Estimated by a model fitted to DFT

formula  functional  remark  work of separation W_sep [J/m²]
Nb3Pt(110) covered by W2C(010)  ML-predicted r2SCAN+rVV10  -  5.4
LiO(0001) covered by B6O(0001)  ML-predicted r2SCAN+rVV10  -  0.7
P63/mcm Zr5Al3C(0001) on Pm-3m FeNi3(111)  ML-predicted r2SCAN+rVV10  -  3.8
Rb2CaH4(001) covered by Nb2AlC(0001)  ML-predicted r2SCAN+rVV10  this method failed a lab check: work of separation  0.7
ZnO(10-10) covered by BiGaO3(001)  ML-predicted r2SCAN+rVV10  -  1.1
HoRh(100) covered by Pt2Si(112)  ML-predicted r2SCAN+rVV10  -  3.8
hexagonal ZnS(10-10) [4H polytype] covered by LaCu2(0001)  ML-predicted r2SCAN+rVV10  this method failed a lab check: work of separation  1.4
MoP(0001) covered by Cu(100)  ML-predicted r2SCAN+rVV10  -  4